Surrogate-model predictions

formula & space group & case & functional & result \\
\hline
α-quartz GeO2 & P3121 & In on Ge's site next to a vacancy of O & ML-estimated HSE06 & binding energy (positive if they attract) (between neutral defects) 2.5 eV \\
zinc-blende GaAs & F-43m & interstitial C next to interstitial N & ML-predicted HSE06 & binding energy (positive if they attract) (C_i(0) + N_i(-1) → C_i–N_i(-1)) 1.78 eV \\
4H-silicon carbide & P6$_3$mc & H interstitial adjacent to Al substituting for C & estimated HSE06 & binding energy (positive if they attract) (Al_C(+1) + H_i(+1) → Al_C–H_i(+2)) 0.66 eV \\
monoclinic hafnia & - & Nb substituting for Hf adjacent to Mo substituting for Hf & ML-estimated HSE06 & binding energy (positive if they attract) (Mo_Hf(0) + Nb_Hf(0) → Mo_Hf–Nb_Hf(0)) 0.05 eV \\
wurtzite BeO & P63mc & Ti on Be's site next to Zr on Be's site & ML-predicted HSE06 & binding energy (positive if they attract) (Fermi level at mid-gap) 0.1 eV \\
rhombohedral perovskite LAO & - & Al vacancy defect adjacent to P substituting for La & ML-estimated HSE06 & binding energy (positive if they attract) (between neutral defects) 5.43 eV \\
Si (silicon) & - & F interstitial adjacent to an Ag substitutional & estimated HSE06 & binding energy (positive if they attract) (between neutral defects) 1.47 eV \\
InGaZnO$_4$ (IGZO) & P2/m & Cr interstitial adjacent to Mn substituting for Zn, long-range-ordered alloy & ML-predicted HSE06 & binding energy (positive if they attract) (Mn_Zn(0) + Cr_i(+2) → Mn_Zn–Cr_i(+2)) 0.39 eV \\
bixbyite indium(III) oxide & Ia$\bar{3}$ & Fe interstitial adjacent to S substituting for O & ML-estimated HSE06 & binding energy (positive if they attract) (between neutral defects) 0.12 eV \\
alpha-quartz silicon dioxide & P3$_2$21 & Li substituting for Si adjacent to F substituting for O & ML-estimated HSE06 & binding energy (positive if they attract) (F_O(+1) + Li_Si(+1) → F_O–Li_Si(+2)) 1.37 eV \\
C (carbon) & Fd$\bar{3}$m & Au–vacancy pair & ML-HSE06 & binding energy (positive if they attract) (Au_C(0) + v_C(0) → Au_C–v_C(0)) 7.98 eV \\
GaN (gallium(III) nitride) & - & Te substituting for N adjacent to Mo substituting for Ga & surrogate HSE06 & binding energy (positive if they attract) (Mo_Ga(0) + Te_N(+1) → Mo_Ga–Te_N(+1)) 0.64 eV \\
MgO & Fm-3m & B on Mg's site next to interstitial Cu & ML-estimated HSE06 & binding energy (positive if they attract) (B_Mg(0) + Cu_i(0) → B_Mg–Cu_i(0)) 3.46 eV \\
monoclinic gallium(III) oxide & - & Sn substituting for Ga adjacent to Ca substituting for Ga & ML-HSE06 & binding energy (positive if they attract) (Ca_Ga(0) + Sn_Ga(+1) → Ca_Ga–Sn_Ga(+1)) 0.14 eV \\
ordered Hf$_{0.5}$Zr$_{0.5}$O$_2$ & Pc & O interstitial adjacent to B substituting for Hf, long-range-ordered alloy & ML-predicted HSE06 & binding energy (positive if they attract) (B_Hf(-3) + O_i(-2) → B_Hf–O_i(-5)) 0.11 eV \\
ZnO (zinc(II) oxide) & - & Ta substituting for Zn adjacent to Ta substituting for Zn & surrogate HSE06 & binding energy (positive if they attract) (Ta_Zn(+1) + Ta_Zn(+1) → Ta_Zn–Ta_Zn(+2)) -0.14 eV \\